Q: What does ML-r²SCAN+rVV10 give for Po3Bi16Te9Se12 [P-6m2]?
A: The mean electron mass is 0.182 electron masses.

Task: estimate the ML-r²SCAN+rVV10 result for C20H26FNO2 [P1].
Answer: mean electron mass 8.0 electron masses

Task: estimate the ML-r2SCAN result for Ra2GdOsO6 [Fm-3m].
Answer: mean electron mass 0.68 electron masses

Q: What does ML-r²SCAN+rVV10 give for BaHgTe2 [P21/c]?
A: The mean electron mass is 0.29 electron masses.

Task: estimate the ML-r2SCAN result for Mn3V4SeO12 [P4cc].
Answer: mean electron mass 6.6 electron masses

Q: What does ML-r²SCAN+rVV10 give for Al2Sn2Se5 [C2/m]?
A: The mean electron mass is 0.39 electron masses.

Q: What does ML-r²SCAN+rVV10 give for silver antimony diselenide [Pnma]?
A: The mean electron mass is 0.40 electron masses.

Task: estimate the ML-r²SCAN+rVV10 result for ReH21C16N4O9 [P-6m2].
Answer: mean electron mass 11.3 electron masses

Task: estimate the ML-r2SCAN result for Sm2Hf2O7 [Fd-3m].
Answer: mean electron mass 0.73 electron masses

Task: estimate the ML-r2SCAN result for K4Be8Sb3AsH8 [P1].
Answer: mean electron mass 0.82 electron masses

Task: estimate the ML-r²SCAN+U result for Ga3RuI6 [P21/c].
Answer: mean electron mass 3.8 electron masses

Task: estimate the ML-r2SCAN result for Na2CaCdAs2 [Pmc21].
Answer: mean electron mass 0.106 electron masses

Task: estimate the ML-r²SCAN+U+rVV10 result for TiICl2 [Amm2].
Answer: mean electron mass 8.2 electron masses

Task: estimate the ML-r²SCAN+rVV10 result for HoAgGeTe3 [P21/m].
Answer: mean electron mass 0.37 electron masses

Q: What does ML-r2SCAN give for CsMnGeS3N5O3 [Cc]?
A: The mean electron mass is 5.5 electron masses.

Task: estimate the ML-r²SCAN+rVV10 result for NaBiSiO4 [Pbcm].
Answer: mean electron mass 0.75 electron masses